These calculated values have been blurred a little, so none is exact.

For P63/mmc MoSe2(0001) on P-3m1 Ba5Ta4O15(0001), the approximate r2SCAN+rVV10 work of separation is 0.4 J/m².
For substitutional hafnium on the yttrium site paired with substitutional nitrogen on the oxygen site (Hf(Y)–N(O)) in cubic yttrium sesquioxide, the approximate hybrid DFT (HSE06) transition level above valence band (0/-1) is about 5.27 eV.
What does approximate DFT (r2SCAN) give for the segregation energy (from the interior of Si) of an interfacial Al_Ge or Al_Si defect in the Ge/Si(001) heterostructure (areal density 0.84 × 10¹⁴ cm⁻²)? -0.65 eV.
If you need the activation energy of diffusion for V(Ta)-mediated Cr(Ta) diffusion in bcc elemental tantalum (Im3̄m, no. 229), approximate DFT (r2SCAN) gives 3.65 eV.
The approximate hybrid DFT (HSE06) metastable transition level below conduction band (-2/-3) for substitutional boron on the gallium site paired with substitutional oxygen on the arsenic site (B(Ga)–O(As)) in zincblende gallium monoarsenide (remark: B_Ga–O_As(-3) has rearranged away from the named sites) is -0.26 eV.
[approximate r2SCAN+rVV10] The work of separation for the P4₂/mnm CrO₂ (100)/Cmcm HfSi₂ (001) interface is 2.86 J/m².
Note on the P-on-Si defect in atomic layer 3 (site 1, next to 4 Si atoms) of the Si/amorphous Ti₀.₃₃Si₀.₆₇ junction, sample 3: shift of the electron barrier with approximate r2SCAN (VASP, unrelaxed, k points: 4) is -0.9 eV.
For carbon occupying germanium or silicon sites at the interface of silicon grown on (001)-oriented Si₀.₇₅Ge₀.₂₅ (areal density 0.41 × 10¹⁴ cm⁻²) (remark: the alloy is an ordered stand-in), the shift of the band offsets (Si less Si0.75Ge0.25) expected from approximate DFT (r2SCAN) is about -0.01 eV.
Next is Pmc21 AlInN2(100) [wurtzite (11-20)] on Fm-3m PbS(110), where approximate r2SCAN+rVV10 puts the work of separation at about 0.9 J/m².
When the C-doped Mo Σ3(111) grain boundary (interstitial site 2, 2-fold supercell) is treated with approximate DFT (r2SCAN), the segregation energy per defect is -2.41 eV.
Approximate hybrid DFT (HSE06) puts the binding energy (positive if they attract) (between neutral defects) for substitutional carbon on the boron site paired with substitutional oxygen on the nitrogen site (C(B)–O(N)) in h-boron nitride at about 1.7 eV.
Approximate DFT (r2SCAN) predicts the migration barrier (within the (0 0 1) plane) for Br migration by the interstitial mechanism in GaN (P63mc, wurtzite, charge +1) (remark: In r2SCAN a form with the displaced host atom further from the guest, or the host further rearranged, lies up to 0.2 eV below the lowest compact form) to be about 1.58 eV.
With exchange and correlation described by approximate hybrid DFT (HSE06), the binding energy (positive if they attract) (between neutral defects) for substitutional beryllium on the gallium site paired with substitutional chlorine on the oxygen site (Be(Ga)–Cl(O)) in monoclinic gallium sesquioxide is about 4.38 eV.
At the approximate r2SCAN (VASP, relaxed) level, the shift of the electron barrier for wide sample 3 of the Si₀.₅Ge₀.₅/amorphous Ti₀.₅₀(Si,Ge)0.50 interface with Se in place of Si at site 1 of layer 2 (surrounded by 1 Ge and 3 Si) is about -0.04 eV.
